VNi2Ga on Ge(001) by ML-r2SCAN with HSE06 band edges (remark: this method failed a lab check) => electron barrier 0.48 eV
V3Ir on AlN(0001) by ML-r2SCAN with HSE06 band edges (remark: this method failed a lab check) => electron barrier 2.63 eV
RhSn on AlGaN2(000-1) by ML-r2SCAN with HSE06 band edges (remark: this method failed a lab check) => electron barrier 2.63 eV
CdTe(001) with a CuGa2 overlayer by ML-r2SCAN with HSE06 band edges (remark: this method failed a lab check) => electron barrier 0.31 eV
3C-SiC(110) with a RhO2 overlayer by ML-r2SCAN with HSE06 band edges (remark: this method failed a lab check) => electron barrier 0.99 eV
YIn on H-terminated diamond(110) by ML-r2SCAN with HSE06 band edges (remark: this method failed a lab check) => electron barrier 4.20 eV
O-terminated diamond(111) with a Sc5Si3 overlayer by ML-r2SCAN with HSE06 band edges (remark: this method failed a lab check) => electron barrier 3.57 eV
InAlP2(110) with a TiIr overlayer by ML-r2SCAN with HSE06 band edges (remark: this method failed a lab check) => electron barrier 0.94 eV
V3Ge on AlGaSb2(110) by ML-r2SCAN with HSE06 band edges (remark: this method failed a lab check) => electron barrier 0.39 eV
O-terminated diamond(001) with a La5Si3 overlayer by ML-r2SCAN with HSE06 band edges (remark: this method failed a lab check) => electron barrier 3.64 eV
Si(110) with a BaSi6 overlayer, with B segregation by ML-r2SCAN with HSE06 band edges (remark: this method failed a lab check) => electron barrier 0.82 eV
AlGaN2(0001) with a Hf5Ge3 overlayer by ML-r2SCAN with HSE06 band edges (remark: this method failed a lab check) => electron barrier 0.85 eV